Estimates for ideal, clean interfaces

## Im-3m Fe(100) on Fdd2 Y3Ge5(011)
ML-r²SCAN+rVV10 results
ideal work of separation: 3.4 J m⁻²

## TaSi<sub>2</sub>(0001)/Au(111) interface
ML-r²SCAN+rVV10 results
ideal work of separation: 2.77 J m⁻²

## GeF<sub>2</sub>(011)/Ca<sub>3</sub>WO<sub>6</sub>(001) interface
ML-r²SCAN+rVV10 results
ideal work of separation: 1.47 J m⁻²

## Cmcm VB(010) on P42/mnm MgF2(110)
ML-r²SCAN+rVV10 results
remark: this method failed a lab check: work of separation
ideal work of separation: 0.98 J m⁻²

## Ti<sub>2</sub>AlC(0001)/AuZn(111) interface
ML-r²SCAN+rVV10 results
ideal work of separation: 3.62 J m⁻²

## Fd-3m HfW2(100) on P-31m SrSb2O6(10-12)
ML-r²SCAN+rVV10 results
remark: this method failed a lab check: work of separation
ideal work of separation: 3.99 J m⁻²

## Pm-3m PrB6(111) on P63/mmc Zr2InN(0001)
ML-r²SCAN+rVV10 results
ideal work of separation: 3.61 J m⁻²

## CdCl<sub>2</sub>(0001)/TbPO<sub>4</sub>(100) interface
ML-r²SCAN+rVV10 results
ideal work of separation: 0.38 J m⁻²

## I4/mmm TiAl3(001) on Pm-3m LuPd(100)
ML-r²SCAN+rVV10 results
ideal work of separation: 3.15 J m⁻²

## interface between Ru(0001) and Ta-ended Ta<sub>2</sub>N(0001) (ε-Fe2N structure)
ML-r²SCAN+rVV10 results
remark: this method has passed no lab check, and failed one on pairs that react
ideal work of separation: 6.03 J m⁻²

## Ir<sub>3</sub>Si(001)/NdRhO<sub>3</sub>(100) interface
ML-r²SCAN+rVV10 results
remark: this method failed a lab check: work of separation
ideal work of separation: 3.11 J m⁻²

## Pnma PdSi(101) on P4/mbm YB4(100)
ML-r²SCAN+rVV10 results
ideal work of separation: 2.49 J m⁻²

## interface between Ce(111) and Sr<sub>2</sub>TiO<sub>4</sub>(001) (K2NiF4 structure)
ML-r²SCAN+rVV10 results
remark: this method failed a lab check: a work of adhesion's change between two substrates
ideal work of separation: 1.69 J m⁻²

## TaP(101)/monoclinic MoO<sub>2</sub>(010) interface
ML-r²SCAN+rVV10 results
ideal work of separation: 2.22 J m⁻²

## Ca(111) on W2B(101) (CuAl2 structure)
ML-r²SCAN+rVV10 results
remark: this method has passed no lab check, and failed one on pairs that react
ideal work of separation: 2.59 J m⁻²

## V<sub>8</sub>N(100)/Sn(101) interface
ML-r²SCAN+rVV10 results
ideal work of separation: 3.16 J m⁻²

## Ir<sub>4</sub>Si<sub>5</sub>(100)/β-W(111) interface
ML-r²SCAN+rVV10 results
ideal work of separation: 4.92 J m⁻²

## CaMoO<sub>4</sub>(001)/4H SiC(11-20) interface
ML-r²SCAN+rVV10 results
ideal work of separation: 2.41 J m⁻²

## Fm-3m GeTe(110) on F-43m GaAs(110)
ML-r²SCAN+rVV10 results
ideal work of separation: 0.79 J m⁻²

## LaNi<sub>2</sub>(100)/Cu(111) interface
ML-r²SCAN+rVV10 results
ideal work of separation: 2.91 J m⁻²

## PdS(110)/BaH<sub>2</sub>(011) interface
ML-r²SCAN+rVV10 results
ideal work of separation: 1.59 J m⁻²

## ZrN(100)/Sr<sub>3</sub>BiN(100) interface
ML-r²SCAN+rVV10 results
remark: this method failed a lab check: work of separation
ideal work of separation: 1.2 J m⁻²

## Pm-3m Sr3SnO(100) on P-43m Cu3TaTe4(100)
ML-r²SCAN+rVV10 results
remark: this method failed a lab check: work of separation
ideal work of separation: 1.21 J m⁻²

## Cmcm NbB(111) on Im-3m K(110)
ML-r²SCAN+rVV10 results
ideal work of separation: 1 J m⁻²